# Predictions of a model fitted to DFT for known or invented materials (not simulated directly)

According to ML-DFT (r2SCAN), Sr3Mg4ZnNi3Pd (C2/m) has a transport spin polarisation of 11 %.